Estimates from a network trained on simulations for real and hypothetical materials (not first-principles results).

* Ru3AgGa2 (P-3m1): ML-r²SCAN ΔHf -0.1 eV per atom
* RhSn2 contact to AlGaN2(0001): ML-r²SCAN interface energy 1.6 J/m^2
* MoNi3 contact to AlSb(001): ML-r²SCAN interface energy 0.5 J/m^2
* AsPO3 (Pnma): ML-r²SCAN ε_elec from r2SCAN 3.3
* F-43m CdTe(100) on P63mc ZnO(10-10): ML-r2SCAN+rVV10 with HSE06 band edges barrier height for holes going from CdTe to ZnO 1.6 eV
* MgNbZnIn (Pmmm): ML-r²SCAN bulk modulus K 103 GPa
* KCrSnS4 (Pm), 300 K: ML-r²SCAN lattice thermal conductivity κ_pure of isotopically pure material 4 W/(m·K)
* Ti2Hf2B3 (C2/m), (31-1)-oriented surface: ML-GGA-PBEsol vacuum work function 4.0 eV